Properties predicted by machine learning (not first-principles results).

When Li2Ga3Fe4O13 [I4/mmm] is calculated with ML-r2SCAN+rVV10, the modulus of elasticity in shear is 72 GPa.
When In₂Se₅ [No. 87] (temperature: 300) is calculated with ML-r2SCAN meta-GGA, the isotropic average of the lattice thermal conductivity tensor at room temperature without isotopic disorder (phonon Boltzmann equation, r2SCAN meta-GGA) is 2.2 W m⁻¹ K⁻¹.
We ran ML-r2SCAN+rVV10 on GaAcLaN₃(110) [No. 15] and found that its E_vac − E_VBM is 3.0 eV.
We ran ML-r2SCAN meta-GGA on AlAg4Br3F8 [P21] and found that its estimated energy band gap is 0.1 eV.
When Cd₂Zn₃Ba₃ [No. 63] is calculated with ML-r2SCAN meta-GGA, the formation enthalpy is -0.2 eV atom⁻¹.
When a trigonal PdTe₂(0001) contact to rhombohedral LaCuO₂(112̄0) is calculated with ML-r2SCAN+rVV10 with HSE06 band edges (remark: this method failed a lab check), the φ_Bn is 2.7 eV.
When Zn in Al at 900 K is calculated with ML-r2SCAN meta-GGA, the free energy of solute segregation to grain boundaries is -0.2 eV.
When the GaN–Tb₀.₉Zr₀.₁O₁.₅₅ interface is calculated with ML-r2SCAN with hybrid band edges (remark: a learned potential made the glass; this method failed a lab check; 4f levels left out), the conduction band discontinuity (barrier for electrons) is 1.3 eV.
When the (001) surface of LaNiRhZn2 [P4/nmm] is calculated with an ML model of the study of adsorption in HSE06 (starting from r2SCAN's structures), the hybrid-DFT (HSE06) adsorption energy for *O is -1.0 eV.
When Si_N in SrSiN₂ [No. 64] is calculated with ML-r2SCAN with HSE06 band edges (remark: further charges may be stable), the (+/0) thermodynamic transition level above the valence band edge is 1.2 eV.
When Cu₂Sb₂As [No. 164] is calculated with ML-r2SCAN+rVV10, the average linear thermal expansion coefficient at room temperature is 15 ×10⁻⁶ K⁻¹.
When CaAl2GeO6 [C2/c] is calculated with ML-HSE06 hybrid DFT, the ε_∞ is 2.7.